Learned estimates of DFT results for possibly hypothetical materials (not first-principles results)

We ran ML-DFT-r2SCAN on Tl<sub>3</sub>AsS<sub>3</sub> (#160) and found that its clamped-ion permittivity ε<sub>∞</sub> computed with the r2SCAN functional is 8.8. We ran ML-r²SCAN+rVV10 on a CaTe(100)/monoclinic HfO<sub>2</sub>(111) junction (remark: this method failed a lab check) and found that its ideal work of separation (W<sub>sep</sub>) is 0.66 J m⁻². We ran ML-r²SCAN+rVV10 on platinum(IV) selenide (#10) and found that its mean linear CTE at 300 K is 9.0 ppm/°C. We ran ML-r²SCAN+rVV10 with HSE06 band edges on the Td-WTe<sub>2</sub>/1L HfS<sub>2</sub> junction (remark: this method failed a lab check) and found that its Schottky barrier Φ<sub>n</sub> is 0.24 eV. We ran ML-r²SCAN+rVV10 on melt-quenched amorphous Zn–In–Sn–O (18.8 at.% Zn, 12.5 at.% In, 10.4 at.% Sn and 58.3 at.% O) (remark: a learned potential made the glass) and found that its energy of formation is -1.69 eV per atom. We ran ML-r²SCAN+rVV10 on YbSiAs<sub>2</sub> (#173) and found that its E<sub>form</sub> is -0.76 eV per atom. When interstitial Se in AgBi2Se3Br (P21/m) (in the growth that favours it most) is calculated with ML-r²SCAN+rVV10 with HSE06 band edges (remark: further charges may be stable), the defect formation enthalpy with the Fermi energy at midgap is 1.43 eV. When W<sub>2</sub>NiO<sub>7</sub> (#4) is calculated with ML-r²SCAN+U, the incompressibility is 99 GPa. When In0.25Al0.75N/Mg0.25Cd0.0625Zn0.6875O on In0.25Ga0.75N(0001) is calculated with ML-HSE06 + SOC (remark: this method failed a lab check), the valence band lineup (In<sub>0.25</sub>Al<sub>0.75</sub>N measured from Mg<sub>0.25</sub>Cd<sub>0.0625</sub>Zn<sub>0.6875</sub>O) is -0.04 eV. When FeSi-type CoSi(001) covered by Ca(111) is calculated with ML-r²SCAN+rVV10 (remark: this method failed a lab check), the separation work is 2.45 J m⁻². We ran ML-DFT-r2SCAN on Fe and In on each other's sites in YFe4In (F-43m) (charge: 0) and found that its formation energy of a close antisite pair is 0.85 eV. When the In<sub>0.8125</sub>Al<sub>0.1875</sub>As<sub>0.5</sub>P<sub>0.5</sub>–GaAs heterointerface, (110) orientation, at the in-plane lattice constant of InP is calculated with ML-HSE06 + SOC (remark: this method failed a lab check), the valence band lineup (In<sub>0.8125</sub>Al<sub>0.1875</sub>As<sub>0.5</sub>P<sub>0.5</sub> measured from GaAs) is -0.41 eV.